Properties predicted by machine learning for materials that may not exist (not calculations):

Q: What does ML-r2SCAN give for rhombohedral Ni8O7 (R-3m)?
A: The vibrational free energy (200 K) is 50.2 meV/atom.

Q: What does ML-r2SCAN give for monoclinic Mg3B2N4 (P21/m)?
A: The vibrational free energy (200 K) is 94.5 meV/atom.

Task: estimate the ML-r2SCAN result for cubic GeN2 (Pa-3).
Answer: vibrational free energy (200 K) 96.5 meV/atom

Q: What does ML-r2SCAN give for orthorhombic NdMg3Al14RhO27 (C222)?
A: The vibrational free energy (200 K) is 82.4 meV/atom.

Task: estimate the ML-r2SCAN result for monoclinic Cd2Si2AsP3 (C2).
Answer: vibrational free energy (200 K) 26.8 meV/atom

Q: What does ML-r2SCAN give for MoC (Cmcm)?
A: The vibrational free energy (200 K) is 69.4 meV/atom.

Q: What does ML-r2SCAN+U give for Ba6Sr5O15 (R32)?
A: The vibrational free energy (200 K) is 20.3 meV/atom.

Task: estimate the ML-r2SCAN result for monoclinic La2TeO6 (P2/c).
Answer: vibrational free energy (200 K) 49.4 meV/atom